Estimated by a model fitted to DFT

Formula, Space group, Case, Functional, Remark, Result
m-HfO2, -, Si occupying one Hf site adjacent to the Br-on-O substitution, ML-HSE06, shallow levels aren't counted, E_C − ε(-1/-2) 0.06 eV
β-Ga2O3, C2/m, nearest-neighbor pair of interstitial carbon and barium in place of one gallium atom, ML-estimated HSE06, shallow levels aren't counted, depth of the 0/-1 level below the CBM 0.52 eV